Q: What does ML-r2SCAN+rVV10 give for monoclinic Ta₄BN₂ (C2/m)?
A: The atomic volume is 12.1 A^3/atom.

Task: estimate the ML-r2SCAN shifted to the HSE06 gap result for rhombohedral Y₂MgMoO₆ (R3).
Answer: lowest photon energy with direct absorption coefficient α_dir ≥ 10 μm⁻¹ 3.28 eV

Task: estimate the ML-DFT (r2SCAN) result for trigonal Sc₂Rh₃Al (P-3).
Answer: imaginary part of the dielectric constant at a wavelength of 633 nm 15.0

Task: estimate the ML-DFT (r2SCAN) result for orthorhombic Mg₅Ir₆Sn (Cmmm).
Answer: resistivity–mean free path product (ρλ) 9.9 ×10⁻¹⁶ Ω m²

Task: estimate the ML-DFT (r2SCAN) result for tetragonal Zn₂NiIn (P4/mmm).
Answer: ħω_p (intraband, unscreened) 7.10 eV

Q: What does ML-DFT (r2SCAN) give for monoclinic Lu₆SiS₅ (C2/m)?
A: The bulk modulus divided by modulus of rigidity is 1.60.

Q: What does ML-r2SCAN+rVV10 give for Cu(001) in contact with TiSi-terminated Ti₅Si₃(10−11)?
A: The metal–substrate distance is 1.35 Å.

Task: estimate the ML-DFT (r2SCAN) result for trigonal Co₈Sb₂Rh₃W₈ (P-31m).
Answer: ρλ product along the best axis 18.9 ×10⁻¹⁶ Ω m²

Q: What does ML-DFT (r2SCAN) give for monoclinic K₂Sb₄O₁₁ (C2/m)?
A: The predicted slope of Eg versus the natural logarithm of volume is -6.33 eV.

Q: What does ML-DFT (r2SCAN) give for orthorhombic SrMg₂Ir (Cmcm)?
A: The shear sound velocity is 2.15 km s⁻¹.

Q: What does ML-r2SCAN+U give for rhombohedral Mn₂PdRh₆O₁₂ (R3c)?
A: The maximum sphere-projected spin moment is 3.97 μB.

Q: What does ML-DFT (r2SCAN) give for tetragonal Ca₇Co₄Si₁₃ (P4/m)?
A: The resistivity–mean free path product (ρλ) is 31.8 ×10⁻¹⁶ Ω m².

Q: What does ML-r2SCAN+rVV10 give for Bi(0001) in contact with YAlO₃(100) (remark: this method failed a lab check)?
A: The contact angle is 70 degrees.

Q: What does ML-r2SCAN and HSE06 give for rhombohedral KNaAl₂P₄O₁₄ (R-3m)?
A: The strongest IR peak position is 1026 cm^-1.

Task: estimate the ML-r2SCAN+U+rVV10 result for rhombohedral Hf₂NpNiBr₁₂ (R-3).
Answer: effective hole mass for density of states calculations 10.7 m0

Task: estimate the ML-DFT (r2SCAN) result for hexagonal Ti₄GeAuN₂ (P-6m2).
Answer: reflectivity (550 nm) 55.4 %

Q: What does ML-DFT (r2SCAN) give for rhombohedral KRu₄Au₈ (R3m)?
A: The ħω_p (intraband, unscreened) is 3.42 eV.

Q: What does ML-r2SCAN+U shifted to the HSE06 gap give for monoclinic Sr₂NiCo₁₁O₂₂ (Pm)?
A: The direct absorption coefficient at 589 nm is 3.1 per μm.

Task: estimate the ML-r2SCAN+rVV10 result for Mg(0001) in contact with anatase-structured TiO₂(101) (remark: this method failed a lab check).
Answer: work of adhesion (capped at twice the metal surface energy) 1.00 J m-2

Q: What does ML-DFT (r2SCAN) give for tetragonal Ba₂CuAg₃Ge₄ (P-4m2) (remark: probably metallic, and in good metals electrons carry most of the heat)?
A: The minimum lattice thermal conductivity κ_min is 0.541 W/m·K.

Q: What does ML-r2SCAN+U give for triclinic Na₃NbTe₃O₁₃ (P1)?
A: The speed of sound (longitudinal) is 6.30 km s⁻¹.

Task: estimate the ML-r2SCAN+rVV10 shifted to the HSE06 gap result for rhombohedral Ga₇S₁₀ (R32).
Answer: optical birefringence at 589 nm 0.0236

Q: What does ML-DFT (r2SCAN) give for trigonal BaMg₅As₄ (P-3m1) (at 300 K)?
A: The 90% thermal conductivity accumulation frequency is 148 cm^-1.

Task: estimate the ML-r2SCAN+rVV10 result for orthorhombic Sr₃NbP₃O (Pnma).
Answer: spin-orbit-corrected cohesive energy E_coh 5.02 eV/atom

Task: estimate the ML-DFT (r2SCAN) result for rhombohedral SrAuY (R3m).
Answer: CIELAB lightness L* 80.0

Q: What does ML-DFT (r2SCAN) give for Rh6PtGa (C2/m)?
A: The modulus of hydrostatic compression is 261 GPa.

Task: estimate the ML-r2SCAN+rVV10 with HSE06 band edges result for I4/mmm Sr₂ZnN₂(001) covered by I4/mmm Ca₄Bi₂O(001).
Answer: conduction band offset of Ca₄Bi₂O with respect to Sr₂ZnN₂ 0.66 eV

Q: What does ML-r2SCAN+U give for trigonal KCeCoF₆ (P-31c) (at 300 K)?
A: The c-axis lattice thermal conductivity is 1.11 W/m·K.

Task: estimate the ML-r2SCAN+rVV10 result for Pb(001) in contact with Zr-terminated SrZrO₃(101) (remark: this method failed a lab check).
Answer: contact angle 81 degrees

Task: estimate the ML-DFT (r2SCAN) result for FeSn2AsS4 (P1).
Answer: cohesive energy of the solid 3.57 eV/atom

Task: estimate the ML-DFT (r2SCAN) result for rhombohedral Lu₈HfInFeRu (R3m).
Answer: resistivity–mean free path product (ρλ) 39.2 ×10⁻¹⁶ Ω m²

Task: estimate the ML-r2SCAN+rVV10 result for orthorhombic Mn₂Hg₂AsPF₂ (Amm2).
Answer: magnitude of the spin polarization at the Fermi level 0.5 %